Machine-learning estimates, not calculations

film of CrB4(001) on NbB2(0001) by estimated r2SCAN+rVV10 => work per unit area to separate the interface into two free surfaces 5.26 J/m^2
P42/mnm RuO2(110) on P42/mmc PtS(101) by estimated r2SCAN+rVV10 (remark: this method failed a lab check: work of separation) => work per unit area to separate the interface into two free surfaces 1.2 J/m^2